Formula; Space group; Method; Spectral extent of optical hyperbolicity [eV]
Mg2RhAu5; Pbam; ML-r²SCAN; 0.000
tetragonal SrRh2PdC; P4/mmm; ML-r²SCAN; 0.000
orthorhombic Ho4RhPt; Cmmm; ML-r²SCAN; 0.000
tetragonal Pt7PdBi2Sb2; I4/mmm; ML-r²SCAN; 0.000
orthorhombic Mn5Al10Ni3Au2; Aea2; ML-r²SCAN; 0.000
monoclinic Cu3P12Pt4Rh7; Cm; ML-r²SCAN; 0.000
rhombohedral ZnSnPC; R3; ML-r²SCAN; 0.186
tetragonal Be2MnCrO6; P4/mmm; ML-r2SCAN+U; 0.001
La2CuMg2; Amm2; ML-r²SCAN; 0.000
La2Cu3In; Fmmm; ML-r²SCAN; 0.000
orthorhombic Sc2Pd3P; Fmmm; ML-r²SCAN; 0.000
rhombohedral ScO3Al9; R32; ML-r²SCAN; 0.000